# Values estimated by a neural network for materials that may not exist (not first-principles results)

Formula & Symmetry & Theory & Density of states effective mass for electrons [m_e] \\
\hline
CrMnBiI$_{6}$ & P312, trigonal & ML-r²SCAN+U+rVV10 & 3.0 \\
Rb$_{2}$UO$_{4}$ & Pnma, orthorhombic & ML-DFT-r2SCAN & 26.5 \\
SnHAsO$_{3}$ & Cc, monoclinic & ML-r²SCAN+rVV10 & 2.55 \\
KMg$_{2}$TcN$_{4}$ & Pmn2$_{1}$, orthorhombic & ML-DFT-r2SCAN & 4.2 \\
C$_{6}$H$_{2}$Cl$_{3}$FTl & C2/c, monoclinic & ML-r²SCAN+rVV10 & 2.32 \\
TbHo$_{3}$Zn$_{2}$Cd$_{2}$O$_{10}$ & P$\bar{1}$, triclinic & ML-DFT-r2SCAN & 0.38 \\
Li$_{2}$TeO$_{3}$ & C2/c, monoclinic & ML-r²SCAN+rVV10 & 3.3 \\
LuTeBr & P3m1, trigonal & ML-r²SCAN+rVV10 & 2.14 \\
SiHBrIn$_{2}$ & P2$_{1}$/m, monoclinic & ML-DFT-r2SCAN & 0.50 \\
ordered Hf$_{1.5}$Zr$_{0.5}$CO$_{6}$ & Pm, monoclinic & ML-r²SCAN+rVV10 & 4.9 \\
Ca$_{2}$SnO$_{4}$ & I4/mmm, tetragonal & ML-DFT-r2SCAN & 0.44 \\
Cd$_{2}$MnZrO$_{5}$ & P2$_{1}$, monoclinic & ML-r²SCAN+U & 0.31 \\